Surrogate-model predictions (not first-principles results):

Within ML-r2SCAN meta-GGA, Rb2PdF6 (P-3m1, no. 164) (remark: without LO-TO splitting) is found to have a highest Γ-point phonon frequency of 588 cm^-1.

Within ML-r²SCAN+rVV10, Tl2PbZrS4 (C2/c) (remark: without LO-TO splitting) is found to have a highest Γ-point phonon frequency of 312 cm^-1.

MgGa7Sb4As4 (F-43m) was studied in ML-r2SCAN meta-GGA (remark: without LO-TO splitting), where its highest Γ-point phonon frequency equals 273 cm^-1.

ordered Ba0.5Ca0.5HfAg2F8 (Pmmm, no. 47) was studied in ML-r²SCAN+U (remark: without LO-TO splitting), where its highest Γ-point phonon frequency equals 534 cm^-1.